amorphous nickel-germanium-arsenic-selenium (26 at.% Ni, 6 at.% Ge, 20 at.% As and 48 at.% Se) by ML-r2SCAN+rVV10 (remark: a learned potential made the glass) → energy of formation ΔEf -0.2 eV atom⁻¹
amorphous iron-cobalt-tungsten-zirconium (43 at.% Fe, 28 at.% Co, 16 at.% W and 13 at.% Zr) by ML-r²SCAN (remark: a learned potential made the glass) → energy of formation ΔEf 0.1 eV atom⁻¹
amorphous Si50B23Al13Y14 oxide by ML-r2SCAN+rVV10 (remark: a learned potential made the glass) → energy of formation ΔEf -3.0 eV atom⁻¹
amorphous Ti17.7Al8.7Ge8.3O65.2 by ML-r2SCAN+rVV10 (remark: a learned potential made the glass) → energy of formation ΔEf -2.9 eV atom⁻¹
amorphous La31.2Sr11O57.8 by ML-r2SCAN+rVV10 (remark: a learned potential made the glass) → energy of formation ΔEf -3.5 eV atom⁻¹
amorphous Si29.6B8.3O42.8N19.2 by ML-r2SCAN+rVV10 (remark: a learned potential made the glass) → energy of formation ΔEf -2.2 eV atom⁻¹
amorphous Hf45Al35Zr16La4 oxynitride with 31% N by ML-r2SCAN+rVV10 (remark: a learned potential made the glass) → energy of formation ΔEf -2.9 eV atom⁻¹
amorphous bismuth-tellurium-selenium (16 at.% Bi, 16 at.% Te and 68 at.% Se) by ML-r2SCAN+rVV10 (remark: a learned potential made the glass) → energy of formation ΔEf 0.0 eV atom⁻¹
amorphous Al30.3Mg10Nb1.2O58.5 by ML-r2SCAN+rVV10 (remark: a learned potential made the glass) → energy of formation ΔEf -3.2 eV atom⁻¹
amorphous Sc34.2Al4.4Si1.2O60.2 by ML-r2SCAN+rVV10 (remark: a learned potential made the glass) → energy of formation ΔEf -3.7 eV atom⁻¹
amorphous Sb47Ge3S50 by ML-r2SCAN+rVV10 (remark: a learned potential made the glass) → energy of formation ΔEf -0.1 eV atom⁻¹
amorphous indium-silicon-tellurium (6 at.% In, 26 at.% Si and 68 at.% Te) by ML-r2SCAN+rVV10 (remark: a learned potential made the glass) → energy of formation ΔEf 0.0 eV atom⁻¹
amorphous Ta40Mo26Ti20Sr14 oxide by ML-r2SCAN+rVV10 (remark: a learned potential made the glass) → energy of formation ΔEf -2.9 eV atom⁻¹
amorphous germanium-antimony-tellurium-selenium (28 at.% Ge, 36 at.% Sb, 22 at.% Te and 14 at.% Se) by ML-r2SCAN+rVV10 (remark: a learned potential made the glass) → energy of formation ΔEf 0.0 eV atom⁻¹
amorphous silicon-arsenic-sulfur (34 at.% Si, 24 at.% As and 42 at.% S) by ML-r2SCAN+rVV10 (remark: a learned potential made the glass) → energy of formation ΔEf -0.3 eV atom⁻¹
amorphous Zn30.4Al11.1Ga4.6O53.9 by ML-r2SCAN+rVV10 (remark: a learned potential made the glass) → energy of formation ΔEf -2.0 eV atom⁻¹